# Learned estimates of DFT results (not first-principles results)

Calculations on the (3-1-21) facet of BiAsSe3 (R-3) (from the bulk band edges) with ML-DFT (r2SCAN) yield an IP of 5.32 eV.

Calculations on the Ti-terminated Ti2AlC(0001)–Ir(001) interface with ML-r²SCAN+rVV10 (remark: this method failed a lab check) yield an interfacial cleavage energy of 6.59 J/m2.

With ML-hybrid DFT (HSE06), we obtain for non-crystalline As0.27Sb0.11Se0.62 (remark: a learned potential made the glass) an estimated band gap excluding tail states of 2.04 eV.

With ML-DFT (r2SCAN), we obtain for the (10-13) facet of Al12Ga3Sn4Te2Rh (P63/mmc) a surface energy of 0.70 J/m2.

With ML-r²SCAN+D3, we obtain for non-crystalline Ge–S (25 at.% Ge and 75 at.% S) (remark: a learned potential made the glass) an estimated band gap excluding tail states of 2.45 eV.

With ML-DFT (r2SCAN), we obtain for Y6Be2Cr2Pt2S17 (P63) a bulk modulus B_0 of 72 GPa.

With ML-DFT (r2SCAN), we obtain for the (111) facet of PdSc2Si (Fm-3m) a surface energy of 1.24 J/m2.

With ML-DFT (r2SCAN), we obtain for Ga2SnNiY (P4/nmm) a shear modulus of 40.3 GPa.

With an ML model of a dielectric-dependent hybrid with spin–orbit coupling, we obtain for the PbGe0.75Ti0.25O3/Ag0.5Na0.5NbO3 heterojunction, (001) orientation, at the in-plane lattice constant of NdGaO3 (remark: this method failed a lab check) a valence band offset of PbTi0.25Ge0.75O3 with respect to Na0.5Ag0.5NbO3 of 0.07 eV.

Calculations on Mg on Y's site in Y3CuGeS7 (P63) with ML-hybrid DFT (HSE06) (remark: further charges may be stable) yield a (+/0) charge transition level above the VBM of 0.23 eV.

Calculations on the (100) facet of NiSbAu (P21/c) with an ML model of the study of adsorption in HSE06+D4 (starting from r²SCAN+rVV10's structures) yield a H adsorption energy (HSE06+D4) of 0.05 eV.

Calculations on Zn2SSe (P-4m2) with ML-r²SCAN+rVV10 yield a mean linear CTE at 300 K of 7.2 ppm/K.

With ML-r²SCAN and r²SCAN+rVV10, we obtain for AuRbTe (Pmma) a low-frequency dielectric constant of 8.8.

Calculations on double perovskite tricalcium tungstate with ML-hybrid DFT (HSE06) yield an average electron effective mass of 1.14 m_0.

Calculations on non-crystalline Si0.5B0.41Li0.09O1.66 with ML-r²SCAN+rVV10 (remark: a learned potential made the glass) yield an energy of formation ΔE_f of -2.77 eV/atom.

With ML-DFT (r2SCAN), we obtain for amorphous Si55Sr38La7 oxynitride with 23% N (remark: a learned potential made the glass) a per-atom formation energy of -2.71 eV/atom.

With an ML model of a learned potential, we obtain for non-crystalline silicon aluminum lanthanum yttrium oxynitride (Al/(Si+Al+La+Y) = 0.23, La/(Si+Al+La+Y) = 0.05, Y/(Si+Al+La+Y) = 0.05, N/(N+O) = 0.12) a mass per unit volume of 2.84 g/cm^3.

Calculations on non-crystalline Mg0.57Si0.33Ti0.1O1.43 with ML-r²SCAN+rVV10 (remark: a learned potential made the glass) yield a Young's modulus E of 107 GPa.

With ML-hybrid DFT (HSE06), we obtain for In6OsCu (Cmmm) an estimated bandgap of 0.00 eV.

With ML-r²SCAN+U, we obtain for the (001) facet of NiMg4O5 (C2/m) (from the bulk band edges) an IP of 5.17 eV.

With ML-r²SCAN+rVV10, we obtain for GeSi3H2Br2 (R-3) a valence-band hole effective mass of 0.85 m_0.

Calculations on In4Pd2Y5 (Pbam) with ML-DFT-PBEsol yield a shear modulus of 37.1 GPa.

With ML-DFT (r2SCAN), we obtain for ZnPTeO5F (P21) a valence-band hole effective mass of 3.7 m_0.

With ML-r²SCAN+rVV10, we obtain for non-crystalline silicon-carbon (40 at.% Si and 60 at.% C, mass density 2.406 g cm⁻³) (remark: a learned potential made the glass) a Young's modulus E of 211 GPa.

Calculations on non-crystalline boron silicon lanthanum oxynitride (Si/(B+Si+La) = 0.27, La/(B+Si+La) = 0.07, N/(N+O) = 0.24) with ML-DFT (r2SCAN) (remark: a learned potential made the glass) yield a dielectric constant κ (static) of 5.50.

Calculations on orthorhombic RuSb2(110) grown on cubic BaSnO3(110) with ML-r²SCAN+rVV10 with HSE06 band edges yield a valence band offset of RuSb2 with respect to BaSnO3 of 2.39 eV.

With ML-DFT (r2SCAN), we obtain for a neutral Sn vacancy in Y2Hf2NbSn2Pd (Fmm2) (Sn-rich) a defect formation enthalpy ΔH_f of 3.62 eV.

With ML-DFT (r2SCAN), we obtain for SrZn2Al3 (Cmcm) a bare plasma frequency ω_pl of 3.88 eV.

With ML-r²SCAN with HSE06's shift, we obtain for non-crystalline Ge0.18Te0.14S0.68 (remark: a learned potential made the glass; this method failed a lab check) an estimated Tauc gap of 1.66 eV.

Calculations on the (2-1-13) facet of Y7H2O7F5 (R3) (from the bulk band edges) with ML-hybrid DFT (HSE06) yield an IP of 6.44 eV.

Calculations on Bi3Zn3V4Ca3O20 (P21) with ML-DFT (r2SCAN) yield an estimated bandgap of 0.68 eV.

With ML-r²SCAN+rVV10, we obtain for Ag2Ga2Te3S (C2) a valence-band hole effective mass of 0.48 m_0.